Estimates, from a fitted model

# ML-estimated elastic stiffness constant C44 [gigapascals]; ML-estimated melting point [K]; ML-estimated formation enthalpy [eV atom⁻¹]; ML-estimated thermal conductivity [W/(m K)]; ML-estimated volume per atom [Å³]
EuTi₀.₈₆Nb₀.₁₄O₃ 102, 2100, -3.43, 2.92, 12.15
Fe₀.₄₅Co₀.₅₅ (No. 229) 129, 1800, -0.12, 132, 11.66
Cd₄Eu 26.9, 900, -0.28, 24.3, 25.5
InZn2 18.7, 580, -0.01, 88, 18.39
GdO₈TaTmV 49.4, 2000, -3.33, 4.36, 13.06
Cl₈Cs₄Re 5.2, 800, -1.83, 0.478, 34.0
EuTi₀.₄Nb₀.₆O₃ 84, 2200, -3.29, 2.95, 12.62
Y₀.₇₅Zr₀.₂₅C₀.₉₄ 80, 2500, -0.67, 8.7, 15.53
Al₁.₃₇Co₀.₆₃ 84, 1400, -0.42, 23.9, 13.59
Nb₀.₂₃Mo₀.₇₇ 92, 2600, -0.09, 119, 16.00
Al₂CFe₂Yb 79, 1500, -0.41, 4.55, 13.70
F₁₂Fe₃Tb 28.8, 1000, -3.00, 2.76, 13.74
EuRh 29.1, 1400, -0.53, 15.2, 21.8
B₃Sb₅.₉₂Te₁.₀₈ 34.0, 990, 0.04, 8.7, 22.7
Ag₀.₉₉Au₀.₀₁ 47.3, 1200, 0.00, 418, 17.05
AgGa₃ (No. 140) 17.3, 490, -0.03, 39.2, 18.17